Task: estimate the ML-r²SCAN result for ZnAl2Au3In3 (P-62m).
Answer: real part ε$_1$ of the complex permittivity for 633 nm light -26

Task: estimate the ML-r²SCAN+U and HSE06 result for Ta$_2$MgO$_6$ (P321, trigonal).
Answer: frequency of the most intense IR-active phonon 307 1/cm

Task: estimate the ML-HSE result for ZnRb$_2$P$_2$Te$_6$ (P$\bar{1}$, triclinic).
Answer: estimated band gap in the presence of spin-orbit coupling 1.6 eV

Task: estimate the ML-r²SCAN result for Fe$_3$Ti$_4$ (I4/mmm, tetragonal).
Answer: average acoustic velocity 3.9 km s⁻¹